Estimates, from a fitted model

Table. ML-estimated elastic constant C13 [GPa].
Si2Ru 104
Ni0.98Mn0.02O2H2 24.6
titanium orthosilicate 136
TlLaSe2 26.2
MgHCl 14.3
TiIn4O8 123
ReCo2Si2 162
CsBH8N4 13.2
ZnIF 12.2
Hg0.4Cd0.6Cl 20.2
calcium disulfide 26.3
FeNO3 [R-3c] 47.8
AlSe 10.6
Ti0.9Cr0.1B1.97 95
Cu3ZnN2O 78
sodium lanthanum oxide 40.0